Compound; Space group; Theory; E_f [eV per atom]
CaPtAuIn; C2/m; ML-r2SCAN; -0.76